Estimated by a model fitted to DFT

Within estimated r2SCAN+rVV10, a Ni(111) coating on WO2(100) (remark: this method has passed no lab check, and failed one on pairs that react) is found to have an ideal work of separation (W_sep) of 2.29 J/m2.
cubic InP(100)/tetragonal Cu2ZnGeTe4(001) was studied in estimated r2SCAN+rVV10, where its separation work equals 1.6 J/m2.
Cmcm HfSi2(010) on Cmcm YGe(001) was studied in estimated r2SCAN+rVV10, where its separation work equals 2.25 J/m2.
Within estimated r2SCAN+rVV10, orthorhombic TlF(100)/hexagonal ZnO(11-20) is found to have a separation work of 0.55 J/m2.
tetragonal In(101)/orthorhombic Ca2Si(001) was studied in estimated r2SCAN+rVV10 (remark: this method failed a lab check: work of separation), where its separation work equals 1.3 J/m2.
Within estimated r2SCAN+rVV10, tetragonal Zr5Te4(100)/orthorhombic LaYO3(110) (remark: this method failed a lab check: work of separation) is found to have a separation work of 1.16 J/m2.
Within estimated r2SCAN+rVV10, cubic LiGa(110)/cubic PbSe(110) (remark: this method failed a lab check: work of separation) is found to have a separation work of 1.04 J/m2.
Within estimated r2SCAN+rVV10, tetragonal MoO2(100)/hexagonal ZrB2(11-20) is found to have a separation work of 2.52 J/m2.
Within estimated r2SCAN+rVV10, cubic Mo(100)/hexagonal Pd2Si(0001) is found to have a separation work of 4.32 J/m2.
cubic MgAu(111)/rhombohedral ZnTiO3(0001) was studied in estimated r2SCAN+rVV10 (remark: this method failed a lab check: work of separation), where its separation work equals 1.92 J/m2.
cubic CuBr(110)/rhombohedral GaF3(10-14) was studied in estimated r2SCAN+rVV10, where its separation work equals 0.46 J/m2.
Within estimated r2SCAN+rVV10, R-3m NaYS2(0001) on Pmn21 Ag3PSe4(010) is found to have a separation work of 0.45 J/m2.
orthorhombic Pd3S(110)/orthorhombic HfGe2(010) was studied in estimated r2SCAN+rVV10, where its separation work equals 3.31 J/m2.
Pnnm InS(010) on R-3m SrNiF6(11-20) was studied in estimated r2SCAN+rVV10, where its separation work equals 0.81 J/m2.
Within estimated r2SCAN+rVV10, hexagonal NbAu2(10-11)/hexagonal Ta2GaC(0001) is found to have a separation work of 4.65 J/m2.
TiSi2(001) [Fddd]/cubic HoAs(100) was studied in estimated r2SCAN+rVV10, where its separation work equals 1.58 J/m2.
orthorhombic VB(010)/cubic CaSe(100) was studied in estimated r2SCAN+rVV10 (remark: this method failed a lab check: work of separation), where its separation work equals 1.4 J/m2.
cubic Nb3Au(111)/rhombohedral TlBiS2(0001) was studied in estimated r2SCAN+rVV10 (remark: this method failed a lab check: work of separation), where its separation work equals 1.86 J/m2.
Within estimated r2SCAN+rVV10, rhombohedral MoS2(0001)/orthorhombic As2O5(100) is found to have a separation work of 0.35 J/m2.
cubic NbIr3(110)/orthorhombic Y3Ge5(011) was studied in estimated r2SCAN+rVV10, where its separation work equals 3.99 J/m2.
Within estimated r2SCAN+rVV10, hexagonal Ru(10-10)/orthorhombic BaPd(111) is found to have a separation work of 2.64 J/m2.
P6222 TaGe2(10-10) on I4/mmm Li2CN2(101) was studied in estimated r2SCAN+rVV10 (remark: this method failed a lab check: work of separation), where its separation work equals 1.08 J/m2.
hexagonal V2AlC(0001)/monoclinic SrAl4O7(110) was studied in estimated r2SCAN+rVV10 (remark: this method failed a lab check: work of separation), where its separation work equals 2.24 J/m2.
monoclinic Cu2GeSe3(010)/tetragonal CuAlSe2(101) was studied in estimated r2SCAN+rVV10, where its separation work equals 0.52 J/m2.
orthorhombic RuAs2(010)/cubic PtAs2(110) was studied in estimated r2SCAN+rVV10, where its separation work equals 1.56 J/m2.
tetragonal Mo2N(100)/tetragonal TiAlN2(110) [rock salt (100)] was studied in estimated r2SCAN+rVV10, where its separation work equals 4.13 J/m2.
cubic NiAl(111)/cubic HfO2(110) was studied in estimated r2SCAN+rVV10 (remark: this method failed a lab check: work of separation), where its separation work equals 2.17 J/m2.
P-421m BaSe3(101) on Fm-3m PbS(111) was studied in estimated r2SCAN+rVV10, where its separation work equals 0.5 J/m2.
tetragonal TiGa3(001)/orthorhombic NaMgF3(101) was studied in estimated r2SCAN+rVV10 (remark: this method failed a lab check: work of separation), where its separation work equals 1 J/m2.
Within estimated r2SCAN+rVV10, cubic SrTl(111)/tetragonal HfSiO4(100) (remark: this method failed a lab check: work of separation) is found to have a separation work of 0.97 J/m2.
monoclinic Nb2Se3(10-1)/cubic BeTe(110) was studied in estimated r2SCAN+rVV10 (remark: this method failed a lab check: work of separation), where its separation work equals 0.28 J/m2.
P63/mcm Ti5Si3(10-11) on P4/mmm FePt(100) was studied in estimated r2SCAN+rVV10, where its separation work equals 4.69 J/m2.